Surrogate-model predictions

{"formula": "HfSiO4", "sg": "I41/amd", "case": "Br_O bound to a nearest-neighbour O vacancy, q = +1, zircon-type", "xc": "ML-predicted r2SCAN", "kinetic barrier to long-range diffusion [eV]": 4.16}
{"formula": "Si", "sg": "Fd-3m", "case": "Zn on Si moving with a neighbouring V_Si [-1], diamond-cubic", "xc": "estimated r2SCAN", "energy barrier for diffusion (excluding formation) [eV]": 1.28}
{"formula": "polar orthorhombic HfO2", "case": "Si_i(+2)", "xc": "ML-estimated r2SCAN", "migration barrier [eV]": 1.81}
{"formula": "In2O3", "sg": "Ia-3", "case": "migration of interstitial P, bixbyite, charge -1", "xc": "surrogate HSE06", "hopping barrier for long-range diffusion [eV]": 1.71}